cobalt disilicide (111) [Fm-3m] on top of dysprosium oxide (110) [Ia-3]; ML-r2SCAN+rVV10 with HSE06 band edges (remark: this method failed a lab check; 4f levels left out); electron barrier: 1.6 eV
silver(100) [Fm-3m] on top of germanium monosulfide (100) [Pnma]; ML-r2SCAN+rVV10 with HSE06 band edges (remark: this method failed a lab check); electron barrier: 0.7 eV
zirconium nitride (100) [Fm-3m] on top of bismuth oxytelluride (112) [I4/mmm]; ML-r2SCAN+rVV10 with HSE06 band edges (remark: this method failed a lab check); electron barrier: -0.6 eV
P63/mmc Co(10-10) on P2/c MgWO4(010); ML-r2SCAN+rVV10 with HSE06 band edges (remark: this method failed a lab check); electron barrier: 0.6 eV
platinum(100) [Fm-3m] on top of MgSe2(100) [Pa-3]; ML-r2SCAN+rVV10 with HSE06 band edges (remark: this method failed a lab check); electron barrier: 1.9 eV
Zr2Ni(110) [I4/mcm] on top of zirconium molybdate (001) [C2/c]; ML-r2SCAN+rVV10 with HSE06 band edges (remark: this method failed a lab check); electron barrier: 0.4 eV
Pm-3m SrTl(100) on P-4m2 AlInAs2(100) [zincblende (110)]; ML-r2SCAN+rVV10 with HSE06 band edges (remark: this method failed a lab check); electron barrier: 0.6 eV
Im-3m Fe(100) on F-43m GaP(100); ML-r2SCAN+rVV10 with HSE06 band edges (remark: this method failed a lab check); electron barrier: 1.5 eV
zirconium nitride (100) [Fm-3m] on top of SrCaSi(001) [Pnma]; ML-r2SCAN+rVV10 with HSE06 band edges (remark: this method failed a lab check); electron barrier: 0.4 eV
Pnnm CuSe2(101) on I-43d Sc4C3(110); ML-r2SCAN+rVV10 with HSE06 band edges (remark: this method failed a lab check); electron barrier: 1.0 eV
trivanadium silicide (110) [Pm-3n] on top of copper aluminum oxide (10-10) [P63/mmc]; ML-r2SCAN+rVV10 with HSE06 band edges (remark: this method failed a lab check); electron barrier: 1.4 eV
LaRh2(111) [Fd-3m] on top of cadmium sulfide (10-10) [P63mc]; ML-r2SCAN+rVV10 with HSE06 band edges (remark: this method failed a lab check); electron barrier: 0.1 eV
Ta4AlC3(0001) [P63/mmc] on top of strontium polonide (100) [Fm-3m]; ML-r2SCAN+rVV10 with HSE06 band edges (remark: this method failed a lab check); electron barrier: 0.1 eV
FeCo(110) [Pm-3m] on top of gold(III) oxide (010) [Fdd2]; ML-r2SCAN+rVV10 with HSE06 band edges (remark: this method failed a lab check); electron barrier: 1.3 eV
chromium tetraboride (100) [Pnnm] on top of 6H silicon carbide (10-10); ML-r2SCAN+rVV10 with HSE06 band edges (remark: this method failed a lab check); electron barrier: 1.5 eV
TaNi3(010) [Pmmn] on top of gallium selenide (0001) [P-6m2]; ML-r2SCAN+rVV10 with HSE06 band edges (remark: this method failed a lab check); electron barrier: 0.6 eV
copper(100) [Fm-3m] on top of gallium(II) sulfide (0001) [P63/mmc]; ML-r2SCAN+rVV10 with HSE06 band edges (remark: this method failed a lab check); electron barrier: 0.4 eV
niobium(110) [Im-3m] on top of Ba2HfS4(001) [I4/mmm]; ML-r2SCAN+rVV10 with HSE06 band edges (remark: this method failed a lab check); electron barrier: -1.0 eV
Mo2GaC(0001) [P63/mmc] on top of molybdenum disulfide (0001) [R3m]; ML-r2SCAN+rVV10 with HSE06 band edges (remark: this method failed a lab check); electron barrier: 0.6 eV
niobium diarsenide (20-1) [C2/m] on top of SiC2N4(100) [Pn-3m]; ML-r2SCAN+rVV10 with HSE06 band edges (remark: this method failed a lab check); electron barrier: 3.3 eV
Ti2AlN(10-10) [P63/mmc] on top of boron(11-20) [R-3m]; ML-r2SCAN+rVV10 with HSE06 band edges (remark: this method failed a lab check); electron barrier: 1.7 eV
indium(110) [I4/mmm] on top of copper(I) iodide (110) [F-43m]; ML-r2SCAN+rVV10 with HSE06 band edges (remark: this method failed a lab check); electron barrier: 1.8 eV
iron platinum (001) [P4/mmm] on top of zinc sulfide (100) [F-43m], lattice match 2; ML-r2SCAN+rVV10 with HSE06 band edges (remark: this method failed a lab check); electron barrier: 1.9 eV
ScPt(110) [Pm-3m] on top of barium aluminate (0001) [P6322]; ML-r2SCAN+rVV10 with HSE06 band edges (remark: this method failed a lab check); electron barrier: 1.0 eV